However they are worded, all statements below give machine-learned estimates of the named method's results, not calculations or measurements. Some random noise has been added.

In the ML-r2SCAN description of interstitial W placed at the LaSi-on-Ge(110) interface (remark: an idealized interface), the interfacial segregation energy is -3.6 eV.
Applied to the Pt_i defect at the Si(111) face beneath a layer of NbO (remark: an idealized interface), ML-r2SCAN gives the best-site segregation energy as about -1.1 eV.
For the segregation energy (dopant energy at the best interface site minus that inside the semiconductor) of the Se_Si substitutional defect at the amorphous In0.9P0.1O1.6/Si(001) interface (remark: an idealized interface; a learned potential made the glass), ML-r2SCAN yields about -1.6 eV.
Modelling the Ni interstitial placed at the Lu-on-Si(111) interface (remark: an idealized interface) with ML-r2SCAN, one finds that the minimum segregation energy (interface minus semiconductor interior, at the most favourable site) is -1.95 eV.
What does ML-r2SCAN give for the dopant segregation energy (best interface site relative to the semiconductor interior, negative if the interface is preferred) of a single O interstitial at an interface site in the Au/Si(111) stack (remark: an idealized interface)? about -0.50 eV.
Using ML-r2SCAN, we find that the segregation energy per dopant atom for the Zr interstitial at the interface that Ge(111) forms with NiGe (remark: an idealized interface) is -2.15 eV.
Note that the ML-r2SCAN bulk-to-interface segregation energy for interstitial Ta at the interface between CuTe (relaxed from COD 1526237) and Si(110) (remark: an idealized interface) is about -3.1 eV.
The segregation energy per atom (most stable interface position minus a position inside the semiconductor) that ML-r2SCAN assigns to W on Si(001) with Sn at a site normally held by Si at the interface (remark: an idealized interface) is -0.6 eV.
With exchange and correlation described by ML-r2SCAN, the segregation energy (negative when the best interface site is more stable than a site inside the semiconductor) for an extra Ta atom between lattice sites placed at the amorphous Sc0.8Y0.2O1.5-on-Si(001) interface (remark: an idealized interface; a learned potential made the glass) is -0.2 eV.
With exchange and correlation described by ML-r2SCAN, the energy of segregation (dopant at the optimal interface site minus dopant in the semiconductor) for the PdTe (relaxed from COD 1538227)/SiGe(001) heterointerface hosting Sb at a site normally held by Si (remark: an idealized interface) is -0.9 eV.
With the ML-r2SCAN functional, the bulk-to-interface segregation energy for one H atom in an interstitial position at the junction of Ti and SiGe(001) (remark: an idealized interface) works out to -1.3 eV.
The short answer is that the ML-r2SCAN dopant segregation energy (positive if the dopant prefers the semiconductor interior to every interface site) for the TaGe2/Si(001) interface with a single Cl interstitial (remark: an idealized interface) is about -1.5 eV.
For a system consisting of an interface between NbGa3 and SiGe(001) containing an extra Nb atom between lattice sites (remark: an idealized interface), the ML-r2SCAN segregation energy per dopant atom is about -1.76 eV.
The ML-r2SCAN data give the segregation energy (negative when the best interface site is more stable than a site inside the semiconductor) for a single W interstitial at the junction of W (bcc) and Si(110) (remark: an idealized interface) as -1.7 eV.
